| compound | space group | functional | imaginary part of the interband dielectric function at 0.5 eV |
|---|---|---|---|
| CuRhMg4La2 | Amm2 | ML-DFT-r2SCAN | 65 |
| RhMo3Al2Sr2N6 | P-1 | ML-DFT-r2SCAN | 14.5 |
| LaTa9NiPtW3 | P1 | ML-DFT-r2SCAN | 101 |
| Cu5La3 | Cmcm | ML-DFT-r2SCAN | 96 |